These calculated values have been blurred a little, so none is exact

1. polar orthorhombic HfO2, N replacing an O atom beside substitutional C on the O sublattice: approximate HSE06 binding energy for C_O(+1) + N_O(-1) → C_O–N_O(0) 1.87 eV
2. α-quartz SiO2, C on O's site next to interstitial Cu: approximate HSE06 (remark: the host may rearrange around C_O–Cu_i(-3); C_O–Cu_i(-3) may not be converged; the host may rearrange around Cu_i(-1)) pair binding energy (C_O(-2) + Cu_i(-1) → C_O–Cu_i(-3)) -0.01 eV
3. cuprite Cu2O, Mg replacing a Cu atom next to substitutional Zn on the Cu sublattice: approximate HSE06 binding energy (positive if they attract) (Mg_Cu(+1) + Zn_Cu(+1) → Mg_Cu–Zn_Cu(+2)) -0.13 eV
4. 4H-SiC, complex of N at a C site and P substituting for C: approximate HSE06 pair binding energy at total charge +1 0.15 eV
5. θ-Al2O3 (space group C2/m), Hf on Al's site next to Hf on Al's site: approximate HSE06 binding energy (positive if they attract) (Hf_Al(0) + Hf_Al(+1) → Hf_Al–Hf_Al(+1)) 0.67 eV
6. GaAs (space group F-43m), vacancy-assisted Se on As sites (with V_As), q = -2, zinc-blende: approximate r2SCAN migration barrier (in all three dimensions) 3.12 eV
7. hafnon, HfSiO4, interstitial Br atom with charge +1: approximate r2SCAN diffusion barrier (along [0 0 1]) 0.09 eV
8. 2H-WS2 (space group P63/mmc), interstitial H: approximate HSE06 E(0/-1) − E_VBM 0.68 eV